A fitted model's guesses for known or invented materials (not simulated directly)

Calculations on Hf3Cr6W2N12 (space group P1) with ML-revTPSS yield a predicted band gap Eg of 0.00 eV.
Calculations on the (111) surface plane of PtAu3Ga8 (space group Pm-3m) with an ML model of the study of adsorption in HSE06 (starting from r2SCAN's structures) yield an adsorption energy E_ads of CO calculated with the HSE06 hybrid functional of -0.41 eV.
With ML-r²SCAN, we obtain for RbLiN2H4S2O6 (space group P21) a bulk modulus K of 21.5 GPa.
Calculations on Re2SiP2 (space group Fm-3m) with ML-r2SCAN+rVV10 yield a plasma frequency of 3.77 eV.
Calculations on CuCoTe2 (space group R3m) with ML-HSE06 yield a predicted band gap Eg of 0.00 eV.
Calculations on Sc6CoNiAg6Au4 (space group Fm-3m) with ML-r²SCAN yield a G of 32.2 GPa.
Calculations on ZnRhSn3 (space group I4mm) with ML-r²SCAN yield a formation energy of -0.15 eV/atom.
Calculations on a-As-S-Te-Si (25 at.% S, 11 at.% Te and 8 at.% Si, balance As) with an ML model of a learned potential yield a mass density (ρ) of 3.82 g/cm^3.